| Crystal | Functional | Unrelaxed work of separation [J/m²] |
|---|---|---|
| monolayer GeSe on Ca2N | ML-r²SCAN+rVV10 | 2.3 |
| monolayer MoS2 on a ZrN (100) electrode | ML-r²SCAN+rVV10 | 1.3 |